Estimated by a model fitted to DFT

| crystal | functional | remark | work per unit area to separate the interface into two free surfaces [J m⁻²] |
|---|---|---|---|
| R-3m Bi(01-12) on P3121 BeF2(10-11) | estimated r2SCAN+rVV10 | this method failed a lab check: work of separation | 0.3 |
| CoSn<sub>2</sub> (110) [I4/mcm]/Tl (10-11) [P6<sub>3</sub>/mmc] | estimated r2SCAN+rVV10 | - | 1.23 |
| Fm-3m NbC(100) on P4/mmm TiAl(101) | estimated r2SCAN+rVV10 | - | 2.77 |
| NiTe<sub>2</sub> (0001) [P-3m1]/NiSb (10-10) [P6<sub>3</sub>/mmc] | estimated r2SCAN+rVV10 | - | 0.61 |
| Nb<sub>3</sub>Se<sub>4</sub> (10-10) [P6<sub>3</sub>/m]/HfTe<sub>3</sub> (001) [P2<sub>1</sub>/m] | estimated r2SCAN+rVV10 | - | 0.99 |
| TlBiTe<sub>2</sub> (10-14) [R-3m]/AgScSe<sub>2</sub> (10-10) [P-3m1] | estimated r2SCAN+rVV10 | - | 0.46 |
| ZrO<sub>2</sub> (001) [P4<sub>2</sub>/nmc]/CaHI (001) [P4/nmm] | estimated r2SCAN+rVV10 | - | 0.23 |
| Fm-3m Co2MnSn(100) on P63/mmc Co(0001) | estimated r2SCAN+rVV10 | - | 4.39 |
| LaMg<sub>3</sub> (100) [Fm-3m]/NaN<sub>3</sub> (01-12) [R-3m] | estimated r2SCAN+rVV10 | this method failed a lab check: work of separation | 0.63 |
| Cr<sub>3</sub>C<sub>2</sub> (101) [Pnma]/CuInSe<sub>2</sub> (110) [I-42d] | estimated r2SCAN+rVV10 | this method failed a lab check: work of separation | 2.28 |
| IrO<sub>2</sub> (101) [P4<sub>2</sub>/mnm]/TaB<sub>2</sub> (0001) [P6/mmm] | estimated r2SCAN+rVV10 | - | 5.62 |
| PtAl (110) [P2<sub>1</sub>3]/CdSnP<sub>2</sub> (110) [I-42d] | estimated r2SCAN+rVV10 | this method failed a lab check: work of separation | 1.93 |
| Gd<sub>3</sub>NbO<sub>7</sub> (100) [Cmcm]/InAs (110) [F-43m] | estimated r2SCAN+rVV10 | - | 1.04 |
| LaCd (110) [Pm-3m]/HfH<sub>2</sub> (112) [I4/mmm] | estimated r2SCAN+rVV10 | - | 1.96 |
| Ta<sub>2</sub>Se<sub>3</sub> (10-1) [P2<sub>1</sub>/m]/TaGe<sub>2</sub> (10-10) [P6<sub>2</sub>22] | estimated r2SCAN+rVV10 | - | 1.39 |
| AgI (100) [F-43m]/Ca<sub>4</sub>As<sub>2</sub>O (001) [I4/mmm] | estimated r2SCAN+rVV10 | - | 0.79 |